- (O2)RhF5 in No. 71: ML-r2SCAN+rVV10 formation energy -1.18 eV/atom
- BeSi2Te2 in No. 22: ML-r2SCAN+rVV10 formation energy -0.05 eV/atom
- Y4Hf2Ga6Si4W in No. 123: ML-r2SCAN formation energy -0.60 eV/atom
- Bi8SnSi7Se28 in No. 8: ML-r2SCANh formation energy -0.45 eV/atom
- CsRb7Au2O in No. 107: ML-r2SCAN formation energy -0.39 eV/atom
- CsSr3Gd(PO4)3F in No. 147: ML-r2SCAN formation energy -3.17 eV/atom
- La2Zn2GeN3 in No. 44: ML-r2SCAN formation energy -0.82 eV/atom
- Zr3Zn3Al in No. 44: ML-r2SCAN formation energy -0.37 eV/atom